Machine-learning estimates, not calculations

- wurtzite AlN (P63mc), Al atom at an interstitial site next to a Li interstitial: estimated HSE06 pair binding energy (Al_i(+1) + Li_i(+1) → Al_i–Li_i(+2)) 0.07 eV
- rhombohedral LaAlO3 (R-3c), 1NN complex of a single La vacancy with a single Ag atom replacing La: surrogate HSE06 binding energy (positive if they attract) (Ag_La(0) + v_La(0) → Ag_La–v_La(0)) 1.02 eV
- bulk 2H-MoS2, C_S substitutional defect as a nearest neighbour of an extra Li atom between lattice sites: ML-predicted HSE06 complex binding energy, C_S(-2) + Li_i(+1) → C_S–Li_i(-1) 1.71 eV
- zinc-blende GaAs (F-43m), nearest-neighbor pair of Zn replacing a Ga atom and Ta in place of one Ga atom: ML-estimated HSE06 binding energy (positive if they attract) (Ta_Ga(0) + Zn_Ga(-1) → Ta_Ga–Zn_Ga(-1)) 0.07 eV